# A fitted model's guesses for known or invented materials

compound; symmetry; method; modulus of elasticity in shear [GPa]
OsTh3H4O4; P4/mmm; ML-r²SCAN+rVV10; 75